Every entry in this file is a machine-learned estimate of what the listed functional would return, not a calculated or measured result. Some random noise has been added.

In the case of Te on the Si sublattice at the junction of Ga and Si(110) (remark: an idealized interface), the bulk-to-interface segregation energy from ML-r2SCAN is -2.58 eV.
Note on a pair of adjacent defects in zinc-blende ZnSe comprising the Nb interstitial and Pd occupying one Zn site: pair binding energy (energy of the isolated neutral defects minus that of the neutral pair) with ML-HSE06 is 2.5 eV.
The value we adopt for the ML-r2SCAN+rVV10 separation energy per unit area (after relaxation, impurity kept on the side that minimizes the energy) of the Ni(111)/Si3N4(0001) (β-silicon nitride structure) junction incorporating N at 0.56 monolayer coverage (remark: this method failed its lab check) is 1.8 J/m².
Density functional theory with ML-HSE06 puts the complex binding energy (sum of the two neutral formation energies minus that of the neutral pair) for zinc-blende CdTe containing an extra Ag atom between lattice sites and Fe at an interstitial site as nearest neighbours at 0.7 eV.
For the Pt interstitial at the amorphous SiO2/Ge(001) interface (remark: an idealized interface; a learned potential made the glass), the ML-r2SCAN interface segregation energy is -1.2 eV.
For a single Zn interstitial at the boundary between Si(001) and a film of BaSi (remark: an idealized interface), the minimum segregation energy (interface minus semiconductor interior, at the most favourable site) at the ML-r2SCAN level of theory is -2.3 eV.
ML-HSE06 | the first-neighbour pair formed by the Hf-on-Si substitution and Mn at an interstitial site in silicon | pair binding strength (energy by which the neutral pair lies below its separate neutral constituents) | 1.4 eV
The ML-r2SCAN result for the dopant segregation energy (best interface site relative to the semiconductor interior, negative if the interface is preferred) of VGe2 (CrSi2 type) on Ge(110) with a single Zn atom replacing Ge at the interface (remark: an idealized interface) is about -0.9 eV.
Using ML-r2SCAN, we find that the interface segregation energy for Sb on a host lattice site in the interfacial region of CoSi/Ge(111) (remark: an idealized interface) is about -0.77 eV.
System: the RuAl(110)/rock salt-type TiC(001) junction incorporating S at an areal density of 9.4 nm^-2 (remark: this method has passed no lab check, and failed one on pairs that react); functional: ML-r2SCAN+rVV10; relaxed work of separation: 0.5 J/m².
Modelling SiGe, ordered as zinc blende (the real alloy is random) with a single Sc atom replacing Si sitting right next to Pt occupying one Si site with ML-HSE06, one finds that the complex binding energy (sum of the two neutral formation energies minus that of the neutral pair) is 1.2 eV.
Here the relaxed interfacial work of separation for a layer of Cr(110) on a substrate of Ta2O5(111) (B-type pentoxide structure) with 8.0e14 atoms/cm² of Cl sandwiched between them (remark: not checked against measurements) is given by ML-r2SCAN as about 0.2 J/m2.
This section concerns Ga occupying one Si site sitting between the SrGe film and the Si(110) surface (remark: an idealized interface), whose segregation energy per dopant atom in ML-r2SCAN is -0.6 eV.
Estimated interfacial dopant segregation energy for substitutional S on the Si site at an interface site in the Er/Si(111) stack (remark: an idealized interface) (ML-r2SCAN): -2.0 eV.
